Machine-learning estimates, not calculations

crystal, space group, system, method, remark, result
wurtzite ZnO, -, interstitial Ba atoms in the +2 charge state, surrogate HSE06, -, migration barrier 0.76 eV
monoclinic HfO2, -, In_Hf-Na_Hf pair, estimated HSE06, shallow levels aren't counted, transition level above valence band (0/-1) 0.8 eV
2H-MoS2, P63/mmc, first-neighbour pair formed by substitutional Sn on the Mo site and Nb substituting for Mo, ML-predicted HSE06, shallow levels aren't counted, transition level above valence band (-2/-3) 1.11 eV
2H-WS2, P63/mmc, V_S-Be_i complex, ML-predicted HSE06, shallow levels aren't counted, 0/-1 level relative to the VBM 1.5 eV
bulk 2H-WSe2, -, nearest-neighbour configuration of one La atom in place of a host W atom and Te substituting for Se, ML-HSE06, shallow levels aren't counted, energy of the -1/-2 transition above the valence band top 1 eV
zinc-blende AlAs, F-43m, nearest-neighbour pair of a single Mg atom replacing Al and the H_i defect, surrogate HSE06, -, binding energy (positive if they attract) (Mg_Al(-1) + H_i(+1) → Mg_Al–H_i(0)) 0.75 eV
GaSb, F-43m, "interstitially diffusing Mo [+1], zinc-blende", ML-estimated r2SCAN, -, kinetic barrier to long-range diffusion 0.95 eV
beta-Ga2O3, -, single Si atom replacing Ga adjacent to one Ta atom in place of a host Ga atom, estimated HSE06, -, energy gain upon Si_Ga(+1) + Ta_Ga(0) → Si_Ga–Ta_Ga(+1) 0.02 eV
3C-SiC, -, first-neighbour pair formed by Ti occupying one Si site and the N-on-C substitution, ML-predicted HSE06, -, binding energy of the +1 complex 0.44 eV
garnet Y3Al5O12, -, "Ta_i, q = +5", ML-estimated HSE06, -, migration barrier 2.15 eV
quartz-type GeO2, -, La on Ge's site next to interstitial N, estimated HSE06, -, reaction energy gain for La_Ge(-1) + N_i(+1) → La_Ge–N_i(0) 1.72 eV
germanium, -, complex of Zn in place of one Ge atom and a V_Ge vacancy, ML-HSE06, -, energy released by the reaction Zn_Ge(-2) + v_Ge(0) → Zn_Ge–v_Ge(-2) 0.99 eV
w-AlN, -, Fe_i-K_i complex, ML-predicted HSE06, -, binding energy in the neutral charge state 0.56 eV
α-quartz SiO2, P3221, scandium at a silicon site beside phosphorus at an oxygen site, ML-HSE06, shallow levels aren't counted, 0/-1 thermodynamic level (from VBM) 4.29 eV
hexagonal La2O3, -, C on O's site next to Na on La's site, estimated HSE06, shallow levels aren't counted, CBM-referenced depth of ε(-3/-4) 1.13 eV
cubic GaAs, -, Mg on Ga's site next to Mg on Ga's site, ML-predicted HSE06, -, neutral complex dissociation energy -0.05 eV
TiO2, -, "interstitial Sb atoms [-1], rutile", surrogate HSE06, -, kinetic barrier to long-range diffusion 1.09 eV
cubic Y2O3, Ia-3, S on O's site next to interstitial C, ML-estimated HSE06, -, binding energy evaluated at the conduction band's bottom 0.32 eV
rock-salt TiC, -, Sn_C-V_C pair, surrogate r2SCAN, -, long-range migration barrier 5.6 eV
β-Si3N4, "P6_3/m, No. 176", "vanadium hopping between interstitial positions, net charge 0", surrogate r²SCAN, -, migration barrier 0.77 eV
"SiGe, ordered as zinc blende (the real alloy is random)", -, O_Ge-Sr_Si complex, surrogate HSE06, shallow levels aren't counted, transition level above valence band (0/-1) 0.91 eV
InGaZnO4, P2/m, "B on Ga's site next to N on O's site, an ordered alloy", ML-predicted HSE06, shallow levels aren't counted, +4/+3 charge-state transition energy above the VBM 1.23 eV
diamond, -, extra C atom between lattice sites directly beside Cr substituting for C, ML-HSE06, shallow levels aren't counted, ε(-1/-2) referenced to the valence band edge 5.12 eV
GaN, P63mc, "Se(N) diffusing via V(N) in charge state 0, wurtzite", ML-estimated r2SCAN, -, activation energy for migration 4.48 eV